Estimates from a network trained on simulations (not first-principles results).

ML-r2SCAN+rVV10 predicts that triclinic PuCu4Hg3P3Cl9 [#2] has a mean electron mass of 12.6 electron masses.
ML-r2SCAN+rVV10 gives MgZnSn2As4 [I-4] a mean electron mass of 0.066 electron masses.
ML-r2SCAN+rVV10 gives monoclinic AlNOCl3 [#14] a mean electron mass of 29 electron masses.
ML-r2SCAN+rVV10 predicts that monoclinic ordered Al0.375In0.25Ga0.375Sb0.5As0.5 [#4] has a mean electron mass of 0.100 electron masses.
ML-r2SCAN+rVV10 predicts that orthorhombic AgHgTeI [#19] has a mean electron mass of 0.275 electron masses.
ML-r2SCAN+U predicts that CaTi2O4 [Pmmn] has a mean electron mass of 2.70 electron masses.
ML-r2SCAN gives orthorhombic Ba3BeO3(O2) [#28] a mean electron mass of 1.42 electron masses.
ML-r2SCAN predicts that orthorhombic Na2SrCeTe4 (sodium strontium cerium telluride) [#65] has a mean electron mass of 34 electron masses.